Learned estimates of DFT results for known or invented materials (not calculations).

compound & symmetry & functional & mean electron mass [electron masses] \\
\hline
Mn$_{3}$SiCl$_{8}$ & R$\bar{3}$ & ML-r2SCAN+U+rVV10 & 2.6 \\
Na$_{2}$BaCaBi$_{2}$ & Pmc2$_{1}$ & ML-r2SCAN+rVV10 & 0.15 \\
Ge8H8N8O7 & P-1 & ML-r2SCAN+rVV10 & 0.4 \\
TlRuO$_{4}$F & C2/m & ML-r²SCAN & 6 \\
Sr$_{10}$(AsO$_{4}$)$_{6}$S & P$\bar{3}$ & ML-r²SCAN & 0.5 \\
K$_{6}$(O$_{2}$)Br$_{4}$ & R$\bar{3}$c & ML-r²SCAN & 0.8 \\
Zn9Al4Sb4Se9 & I-4 & ML-r²SCAN & 0.15 \\
Cs$_{4}$PbBr$_{6}$ & R$\bar{3}$c & ML-r2SCAN+rVV10 & 1.6 \\